At the ML-DFT-r2SCAN level, Al<sub>3</sub>CoFe<sub>4</sub> (space group P4/mmm, no. 123) shows an interband ε2 (1.25 eV) of 26.5.
According to ML-DFT-r2SCAN, Ni<sub>4</sub>CoCr (space group F-43m, no. 216) has an interband ε2 (1.25 eV) of 51.3.
According to ML-DFT-r2SCAN, ZnCaSr<sub>2</sub>N (space group I-4m2, no. 119) has an interband ε2 (1.25 eV) of 7.1.
According to ML-DFT-r2SCAN, GaNiCoNb (space group F-43m, no. 216) has an interband ε2 (1.25 eV) of 25.5.
According to ML-DFT-r2SCAN, ZnHfY (space group I4mm, no. 107) has an interband ε2 (1.25 eV) of 27.0.
At the ML-DFT-r2SCAN level, NbZrNi4 (space group F-43m) shows an interband ε2 (1.25 eV) of 51.0.
At the ML-DFT-r2SCAN level, Rh<sub>3</sub>Ni<sub>5</sub> (space group P4/mmm, no. 123) shows an interband ε2 (1.25 eV) of 43.1.
According to ML-DFT-r2SCAN, Al<sub>2</sub>AuTa<sub>3</sub> (space group Cmmm, no. 65) has an interband ε2 (1.25 eV) of 29.1.
At the ML-DFT-r2SCAN level, MnIr3Ga2 (space group Cmmm) shows an interband ε2 (1.25 eV) of 23.0.
At the ML-DFT-r2SCAN level, Au<sub>7</sub>SnSc<sub>3</sub>Gd<sub>3</sub> (space group Im-3m, no. 229) shows an interband ε2 (1.25 eV) of 21.7.
According to ML-DFT-r2SCAN, Sb<sub>2</sub>In<sub>9</sub>Bi (space group P4/mmm, no. 123) has an interband ε2 (1.25 eV) of 52.1.
According to ML-DFT-r2SCAN, Zr<sub>6</sub>MgS<sub>8</sub> (space group Fm-3m, no. 225) has an interband ε2 (1.25 eV) of 11.9.
At the ML-DFT-r2SCAN level, YMg2Cu2In2 (space group R-3m) shows an interband ε2 (1.25 eV) of 18.5.
At the ML-DFT-r2SCAN level, TiGa6Ni (space group Cmmm) shows an interband ε2 (1.25 eV) of 37.3.
At the ML-DFT-r2SCAN level, ZrAg3 (space group I4/mmm) shows an interband ε2 (1.25 eV) of 24.2.
According to ML-DFT-r2SCAN, AlTi<sub>2</sub>YC (space group P4/mmm, no. 123) has an interband ε2 (1.25 eV) of 15.4.
According to ML-DFT-r2SCAN, Pd2GeAs (space group Pmc21) has an interband ε2 (1.25 eV) of 29.2.
At the ML-DFT-r2SCAN level, Ga<sub>2</sub>InIr (space group Cmcm, no. 63) shows an interband ε2 (1.25 eV) of 25.4.
According to ML-DFT-r2SCAN, CaTi<sub>2</sub>As<sub>2</sub> (space group P4/mbm, no. 127) has an interband ε2 (1.25 eV) of 18.4.
At the ML-DFT-r2SCAN level, Pt<sub>8</sub>Be (space group I4/mmm, no. 139) shows an interband ε2 (1.25 eV) of 35.6.
According to ML-DFT-r2SCAN, Y3NO2 (space group P-3m1) has an interband ε2 (1.25 eV) of 1.71.
At the ML-DFT-r2SCAN level, Sn<sub>2</sub>Cu<sub>5</sub>Te<sub>7</sub> (space group Cc, no. 9) shows an interband ε2 (1.25 eV) of 7.6.
At the ML-DFT-r2SCAN level, CaSi<sub>3</sub>Sn<sub>2</sub>Au<sub>16</sub> (space group P4<sub>2</sub>mc, no. 105) shows an interband ε2 (1.25 eV) of 38.5.
According to ML-DFT-r2SCAN, GaCuRh<sub>2</sub> (space group Fm-3m, no. 225) has an interband ε2 (1.25 eV) of 19.0.
According to ML-DFT-r2SCAN, Hf2NiPtSc2Al2 (space group P-4m2) has an interband ε2 (1.25 eV) of 26.5.
At the ML-DFT-r2SCAN level, Al<sub>2</sub>AuPd<sub>9</sub> (space group P4/mmm, no. 123) shows an interband ε2 (1.25 eV) of 32.0.
According to ML-DFT-r2SCAN, Zn<sub>3</sub>GaZr<sub>12</sub> (space group P4/mmm, no. 123) has an interband ε2 (1.25 eV) of 40.9.
At the ML-DFT-r2SCAN level, InCu<sub>2</sub>Ba<sub>5</sub> (space group I4/mcm, no. 140) shows an interband ε2 (1.25 eV) of 23.5.
At the ML-DFT-r2SCAN level, BeHf<sub>3</sub>B<sub>5</sub> (space group P-62m, no. 189) shows an interband ε2 (1.25 eV) of 12.4.
According to ML-DFT-r2SCAN, Au<sub>10</sub>In<sub>6</sub>Y<sub>7</sub>La<sub>2</sub> (space group Pmmn, no. 59) has an interband ε2 (1.25 eV) of 29.6.
According to ML-DFT-r2SCAN, Al<sub>2</sub>MnTi<sub>6</sub> (space group P-62m, no. 189) has an interband ε2 (1.25 eV) of 30.3.
At the ML-DFT-r2SCAN level, MgZrAu4 (space group C2/m) shows an interband ε2 (1.25 eV) of 17.7.